Machine-learning estimates, not calculations

BaSnO3(100) covered by Ti5Si4(001); surrogate r2SCAN+rVV10 (remark: this method failed a lab check: work of separation); work of separation W_sep 2.8 J m⁻²
TiSi(110) covered by LaSe(100); surrogate r2SCAN+rVV10; work of separation W_sep 1.53 J m⁻²
ZnRh2O4(110) covered by CuCrO2(1-102); surrogate r2SCAN+rVV10; work of separation W_sep 1.63 J m⁻²
Ba2ZrO4(110) covered by Ir(110); surrogate r2SCAN+rVV10 (remark: this method failed a lab check: work of separation); work of separation W_sep 1.79 J m⁻²
Li(110) on ZrSi(210) (FeB structure); surrogate r2SCAN+rVV10 (remark: this method has passed no lab check, and failed one on pairs that react); work of separation W_sep 1.67 J m⁻²
Fm-3m Au(100) on P6/mmm YSi2(11-20); surrogate r2SCAN+rVV10; work of separation W_sep 2.21 J m⁻²
Bi(0001) covered by MoP(10-10); surrogate r2SCAN+rVV10; work of separation W_sep 0.79 J m⁻²
TiO2(101) [I4_1/amd] covered by Al(111); surrogate r2SCAN+rVV10 (remark: this method failed a lab check: work of separation); work of separation W_sep 0.95 J m⁻²
Pm-3m NdZn(100) on Pm-3n W(110); surrogate r2SCAN+rVV10; work of separation W_sep 3.73 J m⁻²
RbI(110) covered by InF3(01-12); surrogate r2SCAN+rVV10; work of separation W_sep 0.65 J m⁻²
Rh2O3(001) covered by HfS3(001); surrogate r2SCAN+rVV10; work of separation W_sep 0.57 J m⁻²
AlN(10−10) (wurtzite structure)–Pt(001) interface; surrogate r2SCAN+rVV10 (remark: this method failed its lab check); work of separation W_sep 3.04 J m⁻²
ScPt(110) covered by Ti3AlC2(0001); surrogate r2SCAN+rVV10; work of separation W_sep 3.44 J m⁻²
NaRhO2(10-14) covered by Nb2Se(001); surrogate r2SCAN+rVV10 (remark: this method failed a lab check: work of separation); work of separation W_sep 1.39 J m⁻²
MgGeN2(010) covered by ScAl3N4(010) [wurtzite (11-20)]; surrogate r2SCAN+rVV10; work of separation W_sep 4.27 J m⁻²
La3TaO7(110) covered by Ge(111); surrogate r2SCAN+rVV10; work of separation W_sep 1.57 J m⁻²